Learned estimates of DFT results for possibly hypothetical materials.

Pr2TeSe2 in Pnma, Se on Pr's site by ML-r2SCAN+rVV10 with HSE06 band edges (remark: further charges may be stable; 4f levels left out) → transition level below conduction band (+1/0) 0.51 eV
monoclinic YTaO₄ (yttrium orthotantalate) in No. 15, V_O by ML-HSE06 (remark: further charges may be stable) → transition level below conduction band (+1/0) 1.85 eV
InGaO3 in P63/mmc, Ti on Ga's site by ML-HSE06 (remark: further charges may be stable) → transition level below conduction band (+1/0) 0.09 eV
chalcopyrite CdSb₂Si, In_Cd by ML-HSE06 (remark: further charges may be stable) → transition level below conduction band (+1/0) 0.00 eV
tetragonal HfMgN₂ in No. 141, Hᵢ by ML-r2SCAN with HSE06 band edges (remark: further charges may be stable) → transition level below conduction band (+1/0) 0.00 eV
rhombohedral HfNBr (hafnium nitride bromide) in No. 166, S_N by ML-HSE06 (remark: further charges may be stable) → transition level below conduction band (+1/0) 0.13 eV
cubic GeIn₇IrO₈ in No. 216, Hᵢ by ML-r2SCAN with HSE06 band edges (remark: further charges may be stable) → transition level below conduction band (+1/0) 0.00 eV
monoclinic Cu₃PSSe₃ in No. 8, Mn_Cu by ML-DD-RSH-CAM (remark: further charges may be stable) → transition level below conduction band (+1/0) 0.13 eV
Al2Mo3O12 in Pbcn, interstitial H by ML-HSE06 (remark: further charges may be stable) → transition level below conduction band (+1/0) 1.59 eV
triclinic Se₉Ta₂ in No. 2, Br_Se by ML-r2SCAN+rVV10 with HSE06 band edges (remark: further charges may be stable) → transition level below conduction band (+1/0) 1.13 eV
CaPr2O4 in Fd-3m, interstitial O by ML-r2SCAN with HSE06 band edges (remark: further charges may be stable; 4f levels left out) → transition level below conduction band (+1/0) 4.51 eV
tetragonal CdP₂ (cadmium diphosphide) in No. 98, O_P by ML-DD-RSH-CAM (remark: further charges may be stable) → transition level below conduction band (+1/0) 0.09 eV
monoclinic ordered CuInTe₁.₅S₀.₅ in No. 5, Zn_Cu by ML-HSE06 (remark: further charges may be stable) → transition level below conduction band (+1/0) 0.02 eV
AgCuCdSiS4 in I-4, Mg on Cu's site by ML-HSE06 (remark: further charges may be stable) → transition level below conduction band (+1/0) 0.02 eV
ScVO4 in I41/amd, V on Sc's site by ML-HSE06 (remark: further charges may be stable) → transition level below conduction band (+1/0) 2.27 eV
orthorhombic ordered Sr₀.₅Ca₁.₅Ge in No. 26, La_Sr by ML-HSE06 (remark: further charges may be stable) → transition level below conduction band (+1/0) 0.00 eV
CdZnSi2P4 in I-4, As on Si's site by ML-HSE06 (remark: further charges may be stable) → transition level below conduction band (+1/0) 0.49 eV
MgZnS2 in P-4m2, Sm on Mg's site by ML-HSE06 (remark: further charges may be stable; 4f levels left out) → transition level below conduction band (+1/0) 0.21 eV
rhombohedral CdGaSbSe in No. 160, Mn_Ga by ML-r2SCAN+rVV10 with HSE06 band edges (remark: further charges may be stable) → transition level below conduction band (+1/0) 1.14 eV
SrAu2O4 in I41/a, Br on O's site by ML-HSE06 (remark: further charges may be stable) → transition level below conduction band (+1/0) 0.81 eV
hexagonal GaN₃Sr₃ in No. 176, S_N by ML-HSE06 (remark: further charges may be stable) → transition level below conduction band (+1/0) 0.04 eV
tetragonal CaGa₂O₄ (monocalcium gallate) in No. 91, Li_Ca by ML-HSE06 (remark: further charges may be stable) → transition level below conduction band (+1/0) 3.70 eV
monoclinic RbLiMoO₄ (lithium rubidium molybdate) in No. 9, Hᵢ by ML-r2SCAN with HSE06 band edges (remark: further charges may be stable) → transition level below conduction band (+1/0) 2.06 eV
rhombohedral N₃ScW in No. 161, Hᵢ by ML-r2SCAN with HSE06 band edges (remark: further charges may be stable) → transition level below conduction band (+1/0) 0.00 eV
trigonal OSeZn₂ in No. 156, Al_Zn by ML-HSE06 (remark: further charges may be stable) → transition level below conduction band (+1/0) 0.01 eV
orthorhombic BeCl₂ (beryllium dichloride) in No. 72, Se_Cl by ML-HSE06 (remark: further charges may be stable) → transition level below conduction band (+1/0) 6.25 eV
cubic N₈Sc₆U in No. 225, Ta_U by ML-HSE06 (remark: further charges may be stable) → transition level below conduction band (+1/0) 1.66 eV
orthorhombic AlMg₂Na₂O₁₂P₃ in No. 73, Cl_O by ML-r2SCAN with HSE06 band edges (remark: further charges may be stable) → transition level below conduction band (+1/0) 2.29 eV
monoclinic ordered AgGaSe₁.₅S₀.₅ in No. 5, Si_Ga by ML-r2SCAN with HSE06 band edges (remark: further charges may be stable) → transition level below conduction band (+1/0) 0.00 eV
tetragonal Cu₂HgSiTe₄ in No. 121, P_Si by ML-r2SCAN+rVV10 with HSE06 band edges (remark: further charges may be stable) → transition level below conduction band (+1/0) 0.21 eV
wurtz-stannite AgCd₂GaS₄, Dy_Cd by ML-DD-RSH-CAM (remark: further charges may be stable; 4f levels left out) → transition level below conduction band (+1/0) 0.11 eV
orthorhombic InMg₂N₄Sb in No. 31, O_N by ML-HSE06 (remark: further charges may be stable) → transition level below conduction band (+1/0) 0.00 eV